These calculated values have been blurred a little, so none is exact.

The approximate r²SCAN value of the unrelaxed work of adhesion for amorphous Al$_{2}$O$_{3}$ covered by crystalline RuV, with 2 interfacial O atoms per nm² (remark: a learned potential made the glass) is about 2.97 J m-2.
The VBO (In$_{2}$Se$_{3}$-oct − YOBr) that approximate r²SCAN+rVV10 with HSE06 band edges assigns to an YOBr/In2Se3-oct heterobilayer (remark: this method failed a lab check: barrier for holes) is about 0.99 eV.
System: a P–H defect pair (P$_{\mathrm{Ge}}$–H$_{\mathrm{i}}$) in zinc-blende SiGe (ordered mixed crystal); functional: approximate HSE; complex binding energy (neutral pair from neutral constituents, isolated defects minus complex): about 1.54 eV.
Method: approximate r²SCAN; property: solute-vacancy binding energy (positive = attractive); structure: vacancy-mediated W diffusion on the Ag sublattice in Ag (#225, fcc) (remark: The lowest form has the vacancy as far from the guest as the definition allows, so they may repel, and be kept together only by the definition); value: about -0.03 eV.
Modelling In migration by the vacancy mechanism in SnO2 (P42/mnm, rutile, on Sn's site, paired with a vacancy of Sn, charge -5) (remark: r2SCAN's barrier changed by -0.46 eV from the smaller supercell to the larger, so it may not be converged in the cell's size; The guest and the vacancy have formal charges of one sign, so they may repel, and be kept together only by the definition) with approximate r²SCAN, one finds that the energy at the top of the highest solute-atom jump is 1.95 eV.
